Estimates, from a fitted model

For each compound: ML-estimated lattice constant c [nm]; ML-estimated thermal conductivity [W/(m K)]; ML-estimated linear thermal expansion coefficient [10⁻⁶/K]
hexagonal Sr<sub>2</sub>Ni<sub>17</sub> (P6<sub>3</sub>/mmc) 0.670 28.7 13.2
trigonal LiTbSe<sub>2</sub> (P-3m1) 1.313 2.08 18.0
trigonal RbClZn<sub>5</sub>V<sub>2</sub>O<sub>10</sub> (P-3) 0.632 1.75 11.8
hexagonal Ga<sub>7</sub>C<sub>3</sub>N<sub>3</sub> (P6<sub>3</sub>mc) 1.846 15.9 7.5
tetragonal NaGa<sub>0.02</sub>Co<sub>0.98</sub>Si (P4/nmm) 0.764 14.4 21.0
rhombohedral Li<sub>2</sub>H<sub>6</sub>PbO<sub>6</sub> (R-3) 0.973 1.91 21.7
tetragonal SrPr<sub>2</sub>CdO<sub>5</sub> (I4/mcm) 1.103 1.75 12.0
DyPd5Si2 (I4/mmm) 0.774 14.7 12.4